Machine-learning estimates for real and hypothetical materials (not simulated directly).

According to an ML model of the study of adsorption in HSE06+D4 (starting from r2SCAN's structures), the (221) Ga3Au5 surface in Cmmm, #65 has an adsorption energy E_ads of OH calculated using HSE06 with the D4 dispersion correction of -0.10 eV.
At the ML-HSE06 hybrid DFT level, PtSnO4 in P-1, #2 shows a predicted energy band gap of 2.42 eV.
According to ML-r2SCAN meta-GGA, Ni4Co3W in I4/mmm, #139 has a modulus of rigidity (G) of 103 GPa.
At the ML-r2SCAN with HSE06 band edges level, oxygen substituting for selenium (O_Se) in AlAgSeS in Cc, #9 (at the chemical potential limit most favorable to the defect) (remark: further charges may be stable) shows a defect formation enthalpy with the Fermi energy at midgap of 1.68 eV.
According to ML-r2SCAN meta-GGA, Tl2MgCu2S5 in Cm, #8 (absolute temperature 300 K) has a κ_L (isotopically pure) of 3.3 W/(m·K).
At the ML-r2SCAN+rVV10 with HSE06 band edges level, Cd(0001) bonded to LiCl(110) (rock salt structure) shows a Φ_Bn of 3.74 eV.
At the ML-HSE06 hybrid DFT level, Rb4HgCl6 in R-3c shows a predicted energy band gap of 4.24 eV.
At the ML-r2SCAN meta-GGA level, the (011) CuGeC surface in C2, #5 shows a work function of 4.61 eV.